ML-HSE gives Cu2 N2 O2 Sm1 Y1 (space group #129) (remark: 4f levels left out) an estimated band gap of 0.12 eV.